Estimated by a model fitted to DFT

ML-HSE06 gives Mg replacing a Zr atom next to N in place of one O atom in Hf0.5Zr0.5O2 in hafnia's polar orthorhombic form, with Hf and Zr in alternate (001) planes (remark: shallow levels aren't counted) a thermodynamic charge transition level (+1/0) from the valence band of 2.3 eV.
ML-predicted HSE06 gives Ca on Si's site next to interstitial H in α-quartz SiO2 (remark: shallow levels aren't counted) a ε(-1/-3) referenced to the valence band edge of 7.53 eV.
ML-predicted HSE06 predicts that the P_N-Co_i complex in orthorhombic Si2N2O has a Fermi-level-dependent binding energy at mid-gap of 0.39 eV.
ML-estimated r2SCAN gives vacancy-mediated P_O (V_O partner) [-1] in hafnon, HfSiO4 a rate-limiting migration barrier of 3.92 eV.
ML-HSE06 gives substitutional Pt on the Si site adjacent to the Ni_i defect in silicon (remark: shallow levels aren't counted) a transition level above valence band (0/-1) of 0.82 eV.
ML-HSE06 predicts that substitutional zinc on the silicon sublattice beside nitrogen at a carbon site in 4H-SiC (P63mc) (remark: shallow levels aren't counted) has a location of ε(0/-1) above the valence band edge of 0.53 eV.
ML-predicted HSE06 gives P substituting for O with substitutional F on the O site as its nearest neighbour in MgO (Fm-3m) (remark: shallow levels aren't counted) a transition level above valence band (+6/+4) of 0.21 eV.
surrogate HSE06 predicts that a complex of sulfur at an oxygen site and a chromium atom at an interstitial site in rutile TiO2 (P42/mnm) has a defect-pair binding energy for S_O(+6) + Cr_i(+2) → S_O–Cr_i(+8) of -0.35 eV.
surrogate HSE06 gives a complex of F on the As site and Hf replacing a B atom in zinc-blende BAs (remark: shallow levels aren't counted) a 0/-1 ionization level above the VBM of 1.09 eV.
ML-predicted HSE06 gives the nearest-neighbour configuration of Br at a site normally held by P and O at a site normally held by P in zinc-blende GaP a defect-pair binding energy for Br_P(+2) + O_P(-1) → Br_P–O_P(+1) of 1.36 eV.
surrogate HSE06 gives the interstitial Br atom carrying total charge -1 in ZnSe (F-43m) (zinc-blende) a migration barrier of 0.87 eV.
ML-HSE06 gives a complex of P at a site normally held by O and Mg at a site normally held by In at nearest-neighbour separation in bixbyite In2O3 (Ia-3) (remark: shallow levels aren't counted) a E(+2/0) − E_VBM of 2.32 eV.
ML-estimated HSE06 predicts that a nearest-neighbor pair of magnesium on the germanium site and fluorine on the oxygen site in rutile GeO2 (P42/mnm) has an equilibrium binding energy at the valence band's top of 0.71 eV.
ML-predicted HSE06 predicts that a single Li atom replacing Al with Ag substituting for Al as its nearest neighbour in wurtzite AlN (P63mc) has a binding energy associated with Ag_Al(-1) + Li_Al(-2) → Ag_Al–Li_Al(-3) of -0.54 eV.
ML-estimated HSE06 gives a complex of Sn substituting for Si and a vacancy on the N site in β-Si3N4 (P63/m) a binding energy (positive if they attract) (Sn_Si(0) + v_N(+3) → Sn_Si–v_N(+3)) of 0.86 eV.
surrogate HSE06 predicts that a nearest-neighbor pair of phosphorus substituting for oxygen and a K_Al substitution in theta-Al2O3 has an energy released by the reaction K_Al(+1) + P_O(+3) → K_Al–P_O(+4) of 5.47 eV.
ML-estimated HSE06 predicts that a complex of Lu substituting for In and the In interstitial at nearest-neighbour separation in zinc-blende InP (remark: shallow levels aren't counted) has a ε(+3/+1) referenced to the valence band edge of 0.68 eV.
ML-HSE06 predicts that a single Cl interstitial paired with the F-on-S substitution at nearest-neighbour distance in 2H-WS2 (P63/mmc) (remark: shallow levels aren't counted) has a ε(0/-1) − E_V of 1.3 eV.
ML-predicted HSE06 predicts that a nearest-neighbor pair of a Cl_i interstitial and Re in place of one Ge atom in germanium has a stabilization energy of the pair in Re_Ge(+1) + Cl_i(+1) → Re_Ge–Cl_i(+2) of 0.7 eV.
estimated HSE06 gives substitutional Zn on the B sublattice paired with Zr at a B site in bulk hexagonal BN a pair binding energy (Zn_B(-1) + Zr_B(0) → Zn_B–Zr_B(-1)) of 0.52 eV.
ML-estimated HSE06 gives Si on Hf's site next to interstitial Ni in baddeleyite-type HfO2 an energy lowering upon pairing, Si_Hf(0) + Ni_i(+2) → Si_Hf–Ni_i(+2) of 1.31 eV.
estimated HSE06 gives interstitial Fe beside Si substituting for Be in wurtzite BeO (P63mc) (remark: shallow levels aren't counted) a transition level above valence band (+3/+2) of 3.63 eV.
estimated HSE06 gives one Cu atom in place of a host C atom and the As-on-C substitution side by side in diamond (C) a binding energy evaluated at mid-gap of 3.1 eV.
ML-HSE06 predicts that Li on Zr's site next to interstitial H in zircon (ZrSiO4) has a binding energy for all-neutral constituents of 6.38 eV.